These calculated values have been blurred a little, so none is exact.

For the solute-vacancy binding energy (positive = attractive) of migration of the Mn$_\text{Nb}$–V$_\text{Nb}$ pair in bcc Nb (No. 229), approximate DFT-r2SCAN yields about 0.19 eV.
With exchange and correlation described by approximate r²SCAN+rVV10 with HSE06 band edges, the conduction-band edge of PtTe$_{2}$ above that of PtSe$_{2}$ for PtTe2 on PtSe2 is about -0.19 eV.
For the charge-state transition level (0/+) referenced to the VBM for Al on Hf's site next to interstitial H in monoclinic HfO2 (P21/c), the approximate DFT-r2SCAN value is about -0.4 eV.
In the approximate HSE06 with spin–orbit coupling description of a Hg$_{x}$Cd$_{1-x}$S (x = 0.1875)/MgS$_{1-x}$Te$_{x}$ (x = 0.25) heterostructure grown on InP(001), the conduction-band edge of MgS$_{0.75}$Te$_{0.25}$ above that of Hg$_{0.1875}$Cd$_{0.8125}$S is 1.13 eV.
If approximate DFT-HSE06 is used for Sb in place of Ge or Si at the interface of Si0.5Ge0.5 on Si(110) (1.19×10¹⁴ per cm²) (remark: the alloy is an ordered stand-in), the resulting E(impurity in Si$_{0.5}$Ge$_{0.5}$) − E(impurity in Si) is 0.17 eV.
Checked the approximate HSE06 (Ansatz, unrelaxed) segregation energy relative to the bulk for the Al-doped a-Ti$_{0.50}$(Si,Ge)0.50/Si$_{0.5}$Ge$_{0.5}$ contact (sample 4, dopant on Ge site 3 in plane 4, with 1 Ge and 3 Si neighbors) and got about -0.5 eV.
Density functional theory with approximate PBE0 puts the charge-state transition level (+/2+) referenced to the VBM for a N-for-O substitution adjacent to the Li interstitial in beta-Ga$_{2}$O$_{3}$ (No. 12) at 1.82 eV.
Method: approximate DFT-r2SCAN; property: solute-vacancy binding energy (positive = attractive); structure: Ag migration by the vacancy mechanism in Ti (P63/mmc, hcp, on Ti's site, paired with a vacancy of Ti); value: about 0.09 eV.
The value we adopt for the approximate DFT-HSE06 binding energy (neutral defects, isolated defects minus complex) of Al on Mg's site next to N on O's site in MgO (Fm-3m) is 5.09 eV.
Based on approximate DFT-r2SCAN, the E(solute at interface) − E(solute in bulk Si$_{0.75}$Ge$_{0.25}$) for O in an interfacial interstitial site of the Si$_{0.75}$Ge$_{0.25}$/Si(001) heterostructure (0.84·10¹⁴ at./cm²) (remark: the alloy is an ordered stand-in; a nearly equal site gives another shift) is estimated at 0.0 eV.
The approximate DFT-HSE06 prediction for the E(solute at interface) − E(solute in bulk AlAs) of Cu_i at the AlAs/GaAs(001) heterointerface (1.56·10¹⁴ at./cm²) is about 0.02 eV.
